However they are worded, all statements below give machine-learned estimates of the named method's results, not calculations or measurements. Some random noise has been added.

The short answer is that the ML-estimated r2SCAN+rVV10 relaxed work of separation (cost per unit area of detaching the film, with the impurity on the more favourable face) for an interface holding 13.5 atoms of H per square nanometre between W(110) and anti-rutile-structured Ti2N(111) (remark: this method has passed no lab check, and failed one on pairs that react) is 2.8 J/m².
At the ML-estimated r2SCAN level, the relaxed separation energy per unit area for the V(110)/paratellurite-structured TeO2(101) interface after the addition of a sheet density of 1.3e15 Mn atoms per cm² (remark: not checked against measurements) is about 3.20 J/m².
In ML-estimated r2SCAN, the best-site segregation energy (interface minus semiconductor interior) associated with substitutional B on the Ge site at the interface of Mg (hcp) on Ge(001) (remark: an idealized interface) is -0.8 eV.
The entry for the Pd(111)/A-type sesquioxide-structured La2O3(0001) boundary decorated with F impurities at 7.5e14 cm⁻² (remark: not checked against measurements) records the ML-estimated r2SCAN interfacial work of separation as 2.1 J/m².
Evaluating the binding energy Eb (neutral defects, positive means attraction) for an Al interstitial defect paired with an O-site vacancy (Al_i–V_O) in HfZrO4 (HZO) (Pc, ordered arrangement of the alloy atoms) with ML-estimated HSE06 gives 0.14 eV.
For Re on Ge's site next to interstitial Cu in zinc-blende SiGe (F-43m, an ordered alloy), the ML-estimated HSE06 binding energy (positive if they attract) (between neutral defects) is 1.6 eV.
The ML-estimated HSE06 value of the Eb (energy cost of separating the pair) for neutral pair from neutral constituents for a Cl interstitial neighboring a B interstitial (Cl_i–B_i) in Si is about 0.8 eV.
The ML-estimated HSE06 number for the pairing energy (positive = bound) for neutral defects of the Cr–Au complex (Cr(La)–Au(i)) in rhombohedral perovskite lanthanum aluminium oxide is 4.1 eV.
For a pair made of Cd incorporated on the Ge sublattice and Bi incorporated on the Ge sublattice (CdGe–BiGe) in zinc-blende SiGe (F-43m, cubic, chemically ordered alloy), the ML-estimated HSE06 E$_{b}$ for neutral defects (energy released on pairing) is 1.5 eV.
If ML-estimated r2SCAN is used for a single Zn interstitial at the interface of Cr on Si(111) (remark: an idealized interface), the resulting segregation energy (energy change on moving the dopant from inside the semiconductor to its most stable interface site) is -2.26 eV.
In the case of substitutional Be on the Si site at the junction of Y0.8Ta0.2O1.7 and SiGe3(001) (remark: an idealized interface; a learned potential made the glass), the segregation energy per dopant atom from ML-estimated r2SCAN is 0.2 eV.
Property: interfacial work of separation; system: the Cu3Au(111)/TiSi2(111) (C49 type) junction incorporating S at 10.9 atoms per nm² (remark: not checked against measurements); ML-estimated r2SCAN value: 0.3 J/m².
ML-estimated r2SCAN predicts the relaxed work of separation (cost per unit area of detaching the film, with the impurity on the more favourable face) for the Cu(111)/TiSi-ended Mn5Si3-structured Ti5Si3(0001) boundary decorated with 10.5 atoms/nm² of O (remark: not checked against measurements) to be 0.93 J/m².
The ML-estimated r2SCAN number for the interfacial segregation energy (energy at the preferred interface site, taking the semiconductor interior as zero) of Mo at an interstitial site placed at the alpha-FeSi2 (tetragonal)-on-Si(001) interface (remark: an idealized interface) is about -2.3 eV.
The ML-estimated HSE06 functional places the interstitial detachment energy (cost of moving the added interstitial far from the cluster, all species neutral) for an extra Ni atom between lattice sites bound to the dopant-decorated vacancy Be2V in diamond cubic Si (Fd-3m) at 2.09 eV.
What does ML-estimated HSE06 give for the binding energy Eb for neutral pair from neutral constituents (energy cost of separating the pair) of the (Co_Hf–Zrᵢ) defect complex in monoclinic ordered Hf₀.₅Zr₀.₅O₂ (Pc, No. 7, ordered alloy structure)? 8.7 eV.
Our ML-estimated r2SCAN+rVV10 estimate of the interfacial work of separation for Ir(001) bonded to rutile-structured RuO2(110) with 8.9 H atoms per square nanometre in between (remark: this method has passed no lab check, and failed one on pairs that react) is 1.4 J/m².
